Estimated by a model fitted to DFT

NbSe<sub>2</sub>(0001) covered by ThNi<sub>2</sub>(0001)
functional: estimated r2SCAN+rVV10
work per unit area to separate the interface into two free surfaces: 2.44 J m⁻²

Rb<sub>2</sub>Se(110) covered by Na<sub>2</sub>S<sub>5</sub>(110)
functional: estimated r2SCAN+rVV10
work per unit area to separate the interface into two free surfaces: 0.55 J m⁻²

C2/c Ba2ZnO3(001) on Pbam PbZrO3(001)
functional: estimated r2SCAN+rVV10
work per unit area to separate the interface into two free surfaces: 1.71 J m⁻²

P63/mmc NiAs(10-10) on Fm-3m Rh(111)
functional: estimated r2SCAN+rVV10
work per unit area to separate the interface into two free surfaces: 3.04 J m⁻²

Ag<sub>2</sub>GeS<sub>3</sub>(100) covered by VB(010)
functional: estimated r2SCAN+rVV10
remark: this method failed a lab check: work of separation
work per unit area to separate the interface into two free surfaces: 2.56 J m⁻²

Ir(111)/TiSi-terminated Ti<sub>5</sub>Si<sub>3</sub>(0001) interface
functional: estimated r2SCAN+rVV10
remark: this method has passed no lab check, and failed one on pairs that react
reversible work per unit area to separate the interface into two free surfaces: 5.19 J m⁻²

Mg<sub>3</sub>NF<sub>3</sub>(100) covered by ZrW<sub>2</sub>(100)
functional: estimated r2SCAN+rVV10
remark: this method failed a lab check: work of separation
work per unit area to separate the interface into two free surfaces: 1.7 J m⁻²

GaSb(110) covered by CoSi(110)
functional: estimated r2SCAN+rVV10
remark: this method failed a lab check: work of separation
work per unit area to separate the interface into two free surfaces: 1.44 J m⁻²

I4/mcm Ni2B(101) on P-3m1 Tm2O2S(0001)
functional: estimated r2SCAN+rVV10
remark: this method failed a lab check: work of separation
work per unit area to separate the interface into two free surfaces: 1.78 J m⁻²

Fm-3m MgS(100) on P-42m AgIn5Se8(001)
functional: estimated r2SCAN+rVV10
work per unit area to separate the interface into two free surfaces: 0.28 J m⁻²

F-43m LuNiSb(100) on P4/nmm LaCuOS(001)
functional: estimated r2SCAN+rVV10
work per unit area to separate the interface into two free surfaces: 1.8 J m⁻²

LaGaO<sub>3</sub>(100) covered by LaZn(110)
functional: estimated r2SCAN+rVV10
remark: this method failed a lab check: work of separation
work per unit area to separate the interface into two free surfaces: 2.3 J m⁻²

InN(10-10) covered by Te(10-10)
functional: estimated r2SCAN+rVV10
work per unit area to separate the interface into two free surfaces: 0.95 J m⁻²

Ir<sub>2</sub>Si(010) covered by Y<sub>2</sub>BiO<sub>2</sub>(001)
functional: estimated r2SCAN+rVV10
work per unit area to separate the interface into two free surfaces: 3.24 J m⁻²

Pm-3m ScAl3(110) on Pm-3m YZn(110)
functional: estimated r2SCAN+rVV10
work per unit area to separate the interface into two free surfaces: 2.4 J m⁻²

CoPt(100) covered by HfMo<sub>2</sub>(100)
functional: estimated r2SCAN+rVV10
work per unit area to separate the interface into two free surfaces: 4.95 J m⁻²